In place of calculations or measurements, all entries below give a machine-learned model's estimate of what the named method would yield. Some random noise has been added.

ML-estimated DFT-r2SCAN best-site segregation energy (interface minus semiconductor interior) for an interface between Ti3Rh5 (relaxed from COD 1523696) and SiGe(001) containing interstitial F (remark: an idealized interface): -1.4 eV.
System: an overlayer of Sb(0001) on B-terminated ZrB2(0001) (aluminium diboride type) with a sheet density of 2.9e14 O atoms per cm² at the buried interface (remark: this method has passed no lab check, and failed one on pairs that react); functional: ML-estimated r2SCAN+rVV10; relaxed adhesion energy (work per area to split the interface, minimized over which surface keeps the impurity): 1.2 J/m2.
Property: relaxed interfacial work of separation; system: an interface holding 12.3 atoms/nm² of F between Ga(010) and WSi2(101) (molybdenum disilicide type) (remark: not checked against measurements); ML-estimated DFT-r2SCAN value: about 0.23 J/m2.
This section concerns a film of Ca(111) on Al-terminated Ti2AlC(0001) (211 MAX type) with B impurities at 7.2e14 cm⁻² at the interface (remark: not checked against measurements), whose work of separation (relaxed separated slabs minus the joined interface, per unit area, with the impurity on its preferred side) in ML-estimated DFT-r2SCAN is 1.6 J/m2.
The table lists the ML-estimated DFT-r2SCAN minimum segregation energy (interface minus semiconductor interior, at the most favourable site) for a single As atom replacing Si at the interface between Ni3Ge and Si(110) (remark: an idealized interface) as -0.6 eV.
Density functional theory with ML-estimated DFT-HSE06 puts the binding energy (positive if they attract) (between neutral defects) for a defect pair of As-site Br and Nb in an interstitial position in CuAu-type In₀.₅Ga₀.₅As (chemically ordered alloy) at about 0.20 eV.
For the best-site segregation energy for Te substituting for Ge located at the Ge(111)/C49-TiSi2 (C49) boundary (remark: an idealized interface), the ML-estimated DFT-r2SCAN value is -2.8 eV.
The ML-estimated DFT-r2SCAN prediction for the film-substrate work of separation (including relaxation, with the impurity remaining on the surface where it is more stable) of the Ir(111)/Nb2O5(110) (B-type pentoxide type) junction incorporating F impurities at 1.4e15 cm⁻² (remark: not checked against measurements) is about 0.64 J/m2.
ML-estimated r2SCAN+rVV10 puts the work of separation (relaxed, with the impurity staying on whichever surface gives the lower energy) for an overlayer of CuAu(101) on TaC(001) (rock salt type) with Zr at 5.0 atoms per nm² at the buried interface (remark: this method has passed no lab check, and failed one on pairs that react) at 2.93 J/m2.
This section concerns the MgGa2/Si(111) interface with substitutional Ga (remark: an idealized interface), whose interfacial dopant segregation energy in ML-estimated DFT-r2SCAN is -0.9 eV.
We consider the Hf_i defect at the junction of La5Si3 (relaxed from COD 1531377) and Si(001) (remark: an idealized interface), for which the ML-estimated DFT-r2SCAN segregation energy (energy change on moving the dopant from inside the semiconductor to its most stable interface site) is -1.6 eV.
